Estimates, from a fitted model

Columns: ML-estimated Debye temperature Θ_D [K]; ML-estimated enthalpy of formation from the elements [eV/atom]
P<sub>2</sub>Rh<sub>4</sub>O<sub>9</sub> | 407 -1.6
TaMn (Im-3m) | 399 -0.18
AgSbTeO<sub>6</sub> | 325 -1.1
Ti<sub>2</sub>LaAs<sub>2</sub> | 317 -1.2
PdRhSb | 252 -0.51
Zn<sub>2</sub>HfSb<sub>2</sub> | 230 -0.34
CaCu0.97Sb1.92Bi0.08 | 233 -0.55
HgCu<sub>4</sub>Yb | 245 -0.21
Ru<sub>2</sub>Eu | 216 -0.13
RhZrP | 441 -1.4
PrPRh | 271 -1.3
Nb<sub>2</sub>SnMo<sub>5</sub> | 386 -0.11
CoTmSb<sub>2</sub> | 259 -0.62
Nb<sub>2</sub>Ge<sub>0.9</sub>As<sub>0.1</sub>C | 462 -0.61
PdLi<sub>6</sub>C<sub>4</sub>Se<sub>4</sub> | 242 -0.52
Os<sub>4</sub>YSb<sub>12</sub> | 273 -0.23